# Learned estimates of DFT results for known or invented materials (not first-principles results)

[ML-r2SCAN+rVV10 with HSE06 band edges] MnSn(100) (Pm-3m)/LaOS(111) contact (remark: this method failed a lab check): hole barrier height = 1.12 eV
[ML-r2SCAN+rVV10] CoGeSb2 (P-3m1): volume = 21.4 Å³ per atom